Learned estimates of DFT results for known or invented materials (not simulated directly)

Sr2CoB6O12 in R-3, neutral O monovacancy (V_O), oxygen-rich environment by ML-r2SCAN+U => energy of formation 6.23 eV
VPdCuP2 in P-4m2, neutral Cu monovacancy (v_Cu), copper-rich environment by ML-r2SCAN => energy of formation 0.44 eV
Ca3Ni2Rh2S4O6 in P-1, neutral S monovacancy (V_S), sulfur-rich environment by ML-r2SCAN => energy of formation 1.27 eV
Hg3BeS4 in I-42m, neutral Hg monovacancy (V_Hg), mercury-rich environment by ML-r2SCAN+rVV10 => energy of formation 2.17 eV
SrTa2O6 in P21/c, neutral O monovacancy (V_O), oxygen-rich environment by ML-r2SCAN => energy of formation 6.51 eV
CsRe(PO4)2 in P-3, neutral O monovacancy (V_O), oxygen-rich environment by ML-r2SCAN => energy of formation 3.96 eV
BaIrO3 in C2/m, neutral Ba vacancy, Ba-rich by ML-r2SCAN => energy of formation 6.44 eV
LiNiIn4 in I4/mcm, neutral In monovacancy (V_In), indium-rich environment by ML-r2SCAN => energy of formation 0.82 eV
Cu2CdSiSe2S2 in C2, neutral S monovacancy (V_S), sulfur-rich environment by ML-r2SCAN => energy of formation 2.76 eV
Y3Cu3O8 in Cmc21, neutral Y vacancy, Y-rich by ML-r2SCAN => energy of formation 11.65 eV
Li3CaCrN3 in R-3, neutral N vacancy, N-rich by ML-r2SCAN => energy of formation 3.07 eV
Tl4Sn4Te3Se3 in Cmcm, neutral Se monovacancy (V_Se), selenium-rich environment by ML-r2SCAN+rVV10 => energy of formation 2.09 eV
H3VF6 in P21/c, neutral F monovacancy (v_F), fluorine-rich environment by ML-r2SCAN+U => energy of formation 3.96 eV
ZrNbGe2 in Pbam, neutral Nb monovacancy (V_Nb), niobium-rich environment by ML-r2SCAN => energy of formation 2.14 eV
VInB3 in P-3m1, neutral In monovacancy (v_In), indium-rich environment by ML-r2SCAN => energy of formation 0.41 eV
Rb2Pt3Se4 in Fmmm, neutral Se monovacancy (V_Se), selenium-rich environment by ML-r2SCAN+rVV10 => energy of formation 2.49 eV